LuAgTe<sub>2</sub> [No. 164] by ML-r2SCAN+rVV10 → CBM effective mass 0.44 mₑ
LiGaBr<sub>3</sub> [No. 11] by ML-r2SCAN+rVV10 → CBM effective mass 1.46 mₑ
Na<sub>2</sub>TiTe<sub>3</sub>O<sub>12</sub> [No. 12] by ML-r²SCAN → CBM effective mass 0.61 mₑ
ordered Cs<sub>0.5</sub>Rb<sub>0.5</sub>CaP [No. 99] by ML-r2SCAN+rVV10 → CBM effective mass 0.36 mₑ
NiSnFeF<sub>6</sub> [No. 15] by ML-r2SCAN+U → CBM effective mass 3.4 mₑ
CsYCdBr<sub>6</sub> [No. 149] by ML-r2SCAN+rVV10 → CBM effective mass 0.71 mₑ
Ho(SeO<sub>4</sub>)(OH) [No. 14] by ML-r²SCAN → CBM effective mass 0.68 mₑ
C20H28Cu3N4O16 [P-1] by ML-r2SCAN+rVV10 → CBM effective mass 21.0 mₑ
B<sub>10</sub>H<sub>13</sub>O<sub>11</sub>Bi [No. 2] by ML-r2SCAN+rVV10 → CBM effective mass 3.0 mₑ
Ba<sub>4</sub>PbCl<sub>10</sub> [No. 139] by ML-r2SCAN+rVV10 → CBM effective mass 1.26 mₑ
K<sub>2</sub>EuClO<sub>6</sub> [No. 225] by ML-r²SCAN → CBM effective mass 4.5 mₑ
CaP<sub>2</sub>O<sub>6</sub> [No. 60] by ML-r2SCAN+U → CBM effective mass 0.53 mₑ